Surrogate-model predictions

Compound & Symmetry & System & Theory & Result \\
\hline
cubic GaP & - & Na interstitial beside a V_Ga vacancy & surrogate HSE06 & binding energy (positive if they attract) (v_Ga(0) + Na_i(+1) → v_Ga–Na_i(+1)) 0.37 eV \\
4H-SiC & - & Ga_C-S_Si pair & ML-HSE06 & energy gain upon Ga_C(0) + S_Si(+2) → Ga_C–S_Si(+2) 1.34 eV \\
monoclinic Ga2O3 & - & Nb_Ga-H_i pair & ML-estimated HSE06 & binding energy (positive if they attract) (Nb_Ga(+2) + H_i(+1) → Nb_Ga–H_i(+3)) -0.64 eV \\
HfSiO4 & I41/amd & W on the Hf sublattice with Ge occupying one Hf site as its nearest neighbour & ML-predicted HSE06 & binding energy for all-neutral constituents 0.03 eV \\
silicon & - & Pd on Si's site next to Se on Si's site & ML-estimated HSE06 & association energy for Pd_Si(0) + Se_Si(+1) → Pd_Si–Se_Si(+1) 1.34 eV \\
Hf0.5Zr0.5O2 in hafnia's polar orthorhombic form, with Hf and Zr in alternate (001) planes & - & substitutional Se on the O sublattice beside Al substituting for Hf & estimated HSE06 & energy gain upon Al_Hf(-1) + Se_O(+2) → Al_Hf–Se_O(+1) 1.87 eV \\
wurtzite AlN & P63mc & complex of Si in place of one N atom and Zn in place of one Al atom & ML-HSE06 & neutral binding energy 2.49 eV \\
rhombohedral perovskite LaAlO3 & - & substitutional Si on the Al sublattice next to a Zr atom occupying a La site & ML-HSE06 & energy lowering upon pairing, Si_Al(+1) + Zr_La(0) → Si_Al–Zr_La(+1) 0.07 eV \\
wurtzite GaN & - & complex of interstitial Be and W substituting for Ga at nearest-neighbour separation & surrogate HSE06 & binding energy (positive if they attract) (W_Ga(0) + Be_i(+2) → W_Ga–Be_i(+2)) 0.55 eV \\
Si2N2O & Cmc21 & 1NN complex of Sb substituting for Si with Fe at an interstitial site & surrogate HSE06 & binding energy with pair and constituents neutral 1.5 eV \\
monoclinic HfO2 & - & empty Hf lattice site with the Cu-on-Hf substitution as its nearest neighbour & ML-estimated HSE06 & stabilization energy of the pair in Cu_Hf(-2) + v_Hf(-1) → Cu_Hf–v_Hf(-3) 1.01 eV \\
2H-WSe2 & - & Ta-on-W substitution paired with Se occupying one W site at nearest-neighbour distance & estimated HSE06 & complex binding energy, Se_W(0) + Ta_W(-1) → Se_W–Ta_W(-1) 0.13 eV \\
alpha-Al2O3 & R-3c & Mg_Al-Mg_Al pair & ML-HSE06 & neutral complex dissociation energy 0.46 eV \\
B4 ZnO & - & extra, interstitial H atom next to a K interstitial & ML-estimated HSE06 & complex binding energy, H_i(+1) + K_i(+1) → H_i–K_i(+2) -0.33 eV \\
zinc-blende BAs & - & Nb_B-H_i pair & ML-estimated HSE06 & binding energy of the complex formed via Nb_B(0) + H_i(-1) → Nb_B–H_i(-1) 0.74 eV \\
α-quartz SiO2 & - & nearest-neighbor pair of a copper interstitial and a bromine atom occupying an oxygen site & ML-HSE06 & binding energy of the +3 complex -1.41 eV \\